Neural-network predictions (not calculations)

InGaS2 (P2/m), In migration by the vacancy mechanism, charge: 2, path: the easiest by ML-r²SCAN on a learned potential's paths → migration barrier 1.06 eV
Zr27PTe26 (P-6m2, #187), interstitial P diffusion, ion charge: 2, path: the easiest by ML-r²SCAN+rVV10 on a learned potential's paths → migration barrier 1.79 eV
Li3LaMoN4 (Cc), La migration by the vacancy mechanism, charge: 2, path: the easiest by ML-r²SCAN on a learned potential's paths → migration barrier 2.22 eV
Ga4Si4BiP7 (P-1, #2), Ga diffusion via vacancies, ion charge: 3, path: the easiest by ML-r²SCAN on a learned potential's paths → migration barrier 1.36 eV
RaIr2P2 (P3221, #154), P diffusion via vacancies, path: the easiest by ML-HSE06 on a learned potential's paths → migration barrier 2.12 eV
Ca2FeSbO6 (C2/m, #12), O diffusion via vacancies, ion charge: -2, path: the easiest by ML-r²SCAN+U on a learned potential's paths → migration barrier 0.88 eV
strontium tungstate (SrWO4) (P21/c, #14), Sr diffusion via vacancies, ion charge: 2, path: the easiest by ML-HSE06 on a learned potential's paths → migration barrier 1.38 eV
Sr5NiSn3Ge4 (P-3m1, #164), Ge diffusion via vacancies, path: the easiest by ML-r²SCAN on a learned potential's paths → migration barrier 1.37 eV
Zr5CSe3 (P63/mcm), Zr migration by the vacancy mechanism, path: the easiest by ML-r²SCAN on a learned potential's paths → migration barrier 2.34 eV
GdHfO3 (Pnma, #62), interstitial O diffusion, ion charge: -2, path: the easiest by ML-r²SCAN+U on a learned potential's paths → migration barrier 0.87 eV
lanthanum scandate (LaScO3) (Pnma, #62), O diffusion via vacancies, ion charge: -2, path: the easiest by ML-HSE06 on a learned potential's paths → migration barrier 0.49 eV
EuAm7ClO13 (P3, #143), Cl diffusion via vacancies, path: the easiest by ML-r²SCAN+rVV10 on a learned potential's paths → migration barrier 1.77 eV
Ca2YFe2AlO7 (Ima2, #46), Ca diffusion via vacancies, ion charge: 2, path: the easiest by ML-r²SCAN+U on a learned potential's paths → migration barrier 1.04 eV
FeB-type zirconium monogermanide, interstitial Ge diffusion, path: the easiest by ML-r²SCAN on a learned potential's paths → migration barrier 0.54 eV
NaLiCdI4 (Imma), Li migration by the interstitial mechanism, charge: 1, path: the easiest by ML-r²SCAN+rVV10 on a learned potential's paths → migration barrier 0.17 eV
CoPd2ZrO6 (Pmc21, #26), O diffusion via vacancies, path: the easiest by ML-r²SCAN+U on a learned potential's paths → migration barrier 1.00 eV
Hf3SiC2 (P63/mcm, #193), interstitial Hf diffusion, path: the easiest by ML-r²SCAN on a learned potential's paths → migration barrier 1.37 eV
RbThO2F (P21/m, #11), interstitial F diffusion, ion charge: -1, path: the easiest by ML-HSE06 on a learned potential's paths → migration barrier 0.53 eV
Cu5AsSe (P4/mmm, #123), interstitial Se diffusion, path: the easiest by ML-r²SCAN on a learned potential's paths → migration barrier 0.53 eV
FeHf3 (Pm-3m, #221), Hf diffusion via vacancies, path: the easiest by ML-r²SCAN on a learned potential's paths → migration barrier 0.75 eV
MgPdF6 (R-3, #148), F diffusion via vacancies, ion charge: -1, path: the easiest by ML-r²SCAN+U on a learned potential's paths → migration barrier 1.03 eV
Ca5(BO3)3I (Cm, #8), Ca diffusion via vacancies, ion charge: 2, path: the easiest by ML-HSE06 on a learned potential's paths → migration barrier 0.93 eV
Cs2Bi2(SeO3)3F2 (Cm, #8), Cs diffusion via vacancies, ion charge: 1, path: the easiest by ML-HSE06 on a learned potential's paths → migration barrier 0.72 eV
RuV4S8 (P63/mmc, #194), S diffusion via vacancies, path: the easiest by ML-r²SCAN on a learned potential's paths → migration barrier 2.01 eV